Q: What does ML-r²SCAN+rVV10 give for melt-quenched amorphous HfO2-SiO2-Al2O3-ZrO2 (29.9 mol% SiO2, 7 mol% Al2O3 and 3.2 mol% ZrO2, balance HfO2) (remark: a learned potential made the glass)?
A: The density (d) is 6.56 g/cm^3.

Task: estimate the ML-r²SCAN+rVV10 result for amorphous Mg68Al24Ni8 oxynitride with 52% N (remark: a learned potential made the glass).
Answer: density (d) 3.03 g/cm^3

Task: estimate the ML-r²SCAN+rVV10 result for melt-quenched amorphous SrO/Nb2O5-doped GeO2 (17 mol% SrO and 6.4 mol% Nb2O5) (remark: a learned potential made the glass).
Answer: density (d) 4.21 g/cm^3

Task: estimate the ML-r²SCAN+rVV10 result for melt-quenched amorphous Hf0.49B0.3Al0.21O0.78N0.64 (remark: a learned potential made the glass).
Answer: density (d) 6.89 g/cm^3

Q: What does ML-DFT (r2SCAN) give for amorphous Ni89B11 (remark: a learned potential made the glass)?
A: The density (d) is 8.73 g/cm^3.

Task: estimate the ML-r²SCAN+rVV10 result for melt-quenched amorphous Al2O3-SiO2-GeO2 (27.5 mol% SiO2 and 19.8 mol% GeO2, balance Al2O3) (remark: a learned potential made the glass).
Answer: density (d) 3.24 g/cm^3

Task: estimate the ML-r²SCAN+rVV10 result for amorphous Zr65Nb23La12 oxide (remark: a learned potential made the glass).
Answer: density (d) 5.45 g/cm^3

Q: What does ML-r²SCAN+rVV10 give for melt-quenched amorphous Y2O3-TiO2 (48.5 mol% TiO2, balance Y2O3) (remark: a learned potential made the glass)?
A: The density (d) is 4.84 g/cm^3.

Task: estimate the ML-r²SCAN+rVV10 result for amorphous U59Bi41 oxide (remark: a learned potential made the glass).
Answer: density (d) 6.84 g/cm^3

Q: What does ML-r²SCAN+rVV10 give for amorphous Ti73La11Hf9Ga7 oxide (remark: a learned potential made the glass)?
A: The density (d) is 4.91 g/cm^3.

Task: estimate the ML-DFT (r2SCAN) result for a-Co82Ga18 (remark: a learned potential made the glass).
Answer: density (d) 8.74 g/cm^3

Q: What does ML-r²SCAN+rVV10 give for melt-quenched amorphous HfO2/Bi2O3-doped TiO2 (8.4 mol% HfO2 and 5.3 mol% Bi2O3) (remark: a learned potential made the glass)?
A: The density (d) is 5.06 g/cm^3.